Within ML-r2SCAN+rVV10, C12H15ClFN (space group P21, No. 4) is found to have an electron effective mass of 5.6 electron masses.
Within ML-HSE, H in an interstitial position in Ag2CdGeTe2Se2 (space group C2, No. 5) (remark: further charges may be stable) is found to have a transition level above valence band (+1/0) of 0.78 eV.
Pnma NdGaO3(001) on P213 RuGe(110) was studied in ML-r2SCAN+rVV10 (remark: this method failed a lab check), where its work of separation equals 1.65 J/m².
The (310) surface of Ni-Ir compound NiIr2 (space group C2/m, No. 12) was studied in ML-RPBE, where its adsorption energy of H by RPBE equals -0.42 eV.
The (001) surface of InAsO4·H2O (space group P-1) (from the bulk band edges) was studied in ML-HSE, where its ionization energy equals 8.74 eV.
Within ML-HSE, Ba4P2TeO12 (space group R3m, No. 160) is found to have an electronic permittivity of 3.10.
RhGa on O-terminated diamond(110) was studied in ML-r2SCAN with HSE06 band edges (remark: this method failed a lab check), where its electron barrier equals 3.79 eV.
KCu2AlP2O9 (space group Cmcm, No. 63) was studied in ML-r2SCAN+U, where its formation energy equals -2.27 eV per atom.
CaGe2 on O-terminated diamond(111) was studied in ML-r²SCAN, where its interface energy equals -4.90 J/m².
Within ML-r²SCAN, RbGd(CF2)4 (space group C2/c, No. 15) is found to have an electron effective mass of 37 electron masses.
Within ML-r²SCAN, the Ca-Ir-In compound CaIr2In9 (space group P6/mmm, No. 191) is found to have a phonon-limited resistivity at 300 K of 35.3 μΩ cm.
Within ML-HSE06 + spin-orbit coupling, the Ga0.1875Al0.8125P/AlAs interface, strained to GaAs (001) (remark: this method failed a lab check) is found to have an electron barrier from the first layer into the second of 0.35 eV.